Q: What does ML-r2SCAN shifted to the HSE06 gap give for NiNa3K3H8 [Fm-3m]?
A: The absorption coefficient at 589 nm from direct transitions is 0.0 per μm.

Q: What does ML-r2SCAN+rVV10 give for a (11-20)-oriented surface of SmKS2 [R-3m] (remark: 4f levels left out)?
A: The estimated surface bandgap E_g is 2.53 eV.